# A fitted model's guesses for known or invented materials

With ML-r²SCAN, we obtain for monoclinic Li₂LaYSe₄ (P2/m, monoclinic) a rigidity modulus of 24 GPa. With ML-r2SCAN+U, we obtain for tetragonal Be₄SiO₆ (I4̄2d, tetragonal) a rigidity modulus of 136 GPa. With ML-r²SCAN, we obtain for monoclinic SrRhZn₃ (C2/m, monoclinic) a rigidity modulus of 21 GPa. With ML-r²SCAN, we obtain for trigonal CsKReF₆ (P3̄1c, trigonal) a rigidity modulus of 8 GPa. With ML-r²SCAN, we obtain for tetragonal SrCoIn₆ (P4/mmm, tetragonal) a rigidity modulus of 25 GPa. Calculations on RbZn3Hg3Ge4S14 (P1) with ML-r2SCAN+D4 yield a rigidity modulus of 16 GPa. Calculations on monoclinic La₅MnVNi₁₄Rh₃ (P2₁/c, monoclinic) with ML-r²SCAN yield a rigidity modulus of 46 GPa. Calculations on GeTiO3 (P-1) with ML-r2SCAN+rVV10 yield a rigidity modulus of 33 GPa.